Estimates, from a fitted model

# ML-estimated highest phonon frequency [THz]; ML-estimated point of fusion [K]; ML-estimated enthalpy of formation from the elements [eV/atom]; ML-estimated bulk modulus [gigapascals]; ML-estimated modulus of elasticity [GPa]
CsTl0.9Cl0.9Br2.1 = 6.23 627 -1.33 12.8 15
Sr3Ru2IrO9 = 20.8 1784 -2.02 174 140
HoRuPt (Pnma) = 7.18 2046 -0.75 177 180
CoAsTe = 9.12 1307 -0.31 120 200